Neural-network predictions for materials that may not exist (not first-principles results):

Task: estimate the ML-r²SCAN result for Nb6WMo intermetallic (P4/mmm).
Answer: AU 2.4

Q: What does ML-r²SCAN give for Y2Cd3Pd10 intermetallic (Immm)?
A: The AU is 0.7.

Task: estimate the ML-r²SCAN result for GdAuGa4Ge2 (gadolinium gold gallium germanide) (R-3m).
Answer: AU 0.6

Q: What does ML-r²SCAN give for BaLa2MnN4 (barium lanthanum manganese nitride) (Cmcm)?
A: The AU is 0.5.

Task: estimate the ML-r²SCAN result for CaLaZnSi3 (calcium lanthanum zinc silicide) (Fmmm).
Answer: AU 0.19

Task: estimate the ML-r²SCAN result for Y5Pt4In (R-3).
Answer: AU 0.23

Task: estimate the ML-r²SCAN+U result for MgNi2O4 (magnesium nickel oxide) (I41/a).
Answer: AU 1.2

Task: estimate the ML-r²SCAN result for C9H10AgNO2 (P21).
Answer: AU 2.1

Task: estimate the ML-r²SCAN result for Ti3NbZn2C2 (titanium niobium zinc carbide) (P3m1).
Answer: AU 0.5

Task: estimate the ML-r²SCAN result for MnNb18Ni2IrO10 (Cmmm).
Answer: AU 0.17

Task: estimate the ML-r²SCAN result for Ba2PdNiSn4 (Amm2).
Answer: AU 0.7

Task: estimate the ML-r²SCAN result for Pd3Pt2Cu intermetallic (P4/mmm).
Answer: AU 1.0

Q: What does ML-r²SCAN give for MgAgZnAl intermetallic (F-43m)?
A: The AU is 8.

Task: estimate the ML-r²SCAN result for Be3Ba2 intermetallic (P-421m).
Answer: AU 1.4

Task: estimate the ML-r²SCAN+rVV10 result for Sr3LaYS6 (strontium lanthanum yttrium sulfide) (R-3c).
Answer: AU 0.24

Q: What does ML-r²SCAN give for Ca2MoO4(SeO3) (P21)?
A: The AU is 0.7.

Q: What does ML-r²SCAN give for Ag6BaF8 (P-31m)?
A: The AU is 1.5.

Q: What does ML-r²SCAN give for Ir3Ga5 (Cmmm)?
A: The AU is 0.5.

Q: What does ML-r²SCAN give for BaCa4Be9Ir2N10 (P4/ncc)?
A: The AU is 0.4.

Task: estimate the ML-r²SCAN result for Ba3Sr4Y5 (P-1).
Answer: AU 1.7

Q: What does ML-r²SCAN give for Ba3Ca3Cr2N8 (barium calcium chromium nitride) (Pnma)?
A: The AU is 0.3.

Q: What does ML-r²SCAN give for Sr2MgSi2O7 (C2/c)?
A: The AU is 0.5.

Q: What does ML-r²SCAN+U give for Sc2Ti3Re(PO4)6 (P1)?
A: The AU is 0.5.

Q: What does ML-r²SCAN give for Mn9Ga3Cu6Ni2 intermetallic (P4mm)?
A: The AU is 3.